Predictions of a model fitted to DFT (not first-principles results)

The La_C–C_La double antisite in La2(CN2)3 (space group C2/m, No. 12) (charge: 0) was studied in ML-r2SCAN, where its energy to exchange two nearby atoms equals 5.40 eV.